Approximate values from a learned model for real and hypothetical materials (not calculations).

Within ML-DFT-r2SCAN, amorphous PMgON (20.5 at.% P, 18.2 at.% Mg, 44.7 at.% O and 16.5 at.% N) (remark: a learned potential made the glass) is found to have an ε_s of 7.6. amorphous boron magnesium oxide (B0.92Mg0.08O1.46) was studied in ML-DFT-r2SCAN (remark: a learned potential made the glass), where its ε_s equals 3.97.